Learned estimates of DFT results for known or invented materials (not simulated directly)

tetragonal TiAlN2 (001) [rock salt (100)]/spinel ZnCr2O4 (100) was studied in ML-r2SCAN+rVV10 with HSE06 band edges (remark: this method failed a lab check), where its E_c − E_F at the interface equals 2.05 eV.